Within ML-DFT (r2SCAN), Ag5Ba2Si3 (No. 115) is found to have a σ_abs/V for a small spherical nanoparticle in water at λ = 400–700 nm of 21 μm²/μm³.
Within ML-DFT (r2SCAN), V2Ta3B6 (No. 65) is found to have a σ_abs/V for a small spherical nanoparticle in water at λ = 400–700 nm of 14 μm²/μm³.